Within ML-r²SCAN+rVV10, amorphous arsenic-tellurium-sulfur (57 at.% As, 19 at.% Te and 24 at.% S) (remark: a learned potential made the glass) is found to have a Young's modulus E of 19.2 GPa. amorphous Se62B38 oxynitride with 66% N was studied in ML-r²SCAN+rVV10 (remark: a learned potential made the glass), where its Young's modulus E equals 44.8 GPa. Within ML-r²SCAN+rVV10, amorphous Si21.8Y12.5Zr6O30.5N29.3 (remark: a learned potential made the glass) is found to have a Young's modulus E of 134 GPa. Within ML-r²SCAN+rVV10, amorphous Al-P-Si-K-O (cation ratio Al:P:Si:K = 53:27:10:10) (remark: a learned potential made the glass) is found to have a Young's modulus E of 69 GPa. amorphous SiN0.136 (ρ = 2.588 g/cm³) was studied in ML-r²SCAN+rVV10 (remark: a learned potential made the glass), where its Young's modulus E equals 137 GPa. Within ML-r²SCAN+rVV10, amorphous Al38.9Si7.4O15N38.7 (remark: a learned potential made the glass) is found to have a Young's modulus E of 221 GPa. amorphous indium-zinc-sulfur (12 at.% In, 8 at.% Zn and 80 at.% S) was studied in ML-r²SCAN+rVV10 (remark: a learned potential made the glass), where its Young's modulus E equals 20.3 GPa. amorphous indium-germanium-tellurium (16 at.% In, 6 at.% Ge and 78 at.% Te) was studied in ML-r²SCAN+rVV10 (remark: a learned potential made the glass), where its Young's modulus E equals 21.7 GPa.